Estimates only: a machine-learned model predicted what each named method would give, and no value below is a calculation or measurement. Some random noise has been added.

Here the segregation energy (best interface site versus semiconductor bulk, negative values favour pile-up) for N substituting for Si at the SiGe(110) face beneath a layer of Mn5Ge3 (remark: an idealized interface) is given by ML-r2SCAN as about -2.62 eV.
ML-HSE06 | the V_La defect in the first coordination shell of the P_O substitutional defect in La2O3 (P-3m1) | pair binding strength (energy by which the neutral pair lies below its separate neutral constituents) | about 2.8 eV
In ML-r2SCAN+rVV10, the relaxed work of separation associated with an interface holding 1.2e15 atoms/cm² of F between Fe(110) and MnP-type NiGe(210) (remark: this method has passed no lab check, and failed one on pairs that react) is 1.0 J/m2.
System: HfO2(-111) (baddeleyite structure) coated with Pd(001), with 2.3e14 atoms/cm² of N at the boundary (remark: this method failed a lab check: a work of adhesion's change between two substrates); functional: ML-r2SCAN+rVV10; relaxed separation work (lower of the values for leaving the impurity on the film or on the substrate): 1.09 J/m².
At the ML-HSE06 level, the defect-pair binding energy (all species neutral, positive for attraction) for an extra S atom between lattice sites and interstitial Ta side by side in zinc-blende BAs is 1.2 eV.
If ML-r2SCAN is used for the Ni interstitial sitting between the VGe2 (CrSi2 type) film and the Si(110) surface (remark: an idealized interface), the resulting interfacial segregation energy is -1.4 eV.
The ML-r2SCAN result for the dopant segregation energy (best interface site relative to the semiconductor interior, negative if the interface is preferred) of In at a site normally held by Si at the interface of Sb on Si(111) (remark: an idealized interface) is -1.30 eV.
Estimated dopant segregation energy (positive if the dopant prefers the semiconductor interior to every interface site) for the Ta_i defect at the junction of ZrCu5 and Si(111) (remark: an idealized interface) (ML-r2SCAN): -2.71 eV.
Based on ML-HSE06, the capture energy (drop in energy on adding one neutral interstitial to the neutral cluster) for Si (Fd-3m) containing Nb at an interstitial site attached to a dopant-vacancy complex of composition ZnV is estimated at 2.50 eV.
For the nearest-neighbour pair of Na at an interstitial site and a substitutional P atom in silicon, the neutral-pair binding energy at the ML-HSE06 level of theory is 0.4 eV.
In ML-HSE06, the pair binding strength (energy by which the neutral pair lies below its separate neutral constituents) associated with a single Au atom replacing Si immediately neighbouring an extra Ag atom between lattice sites in orthorhombic Si2N2O is 4.8 eV.
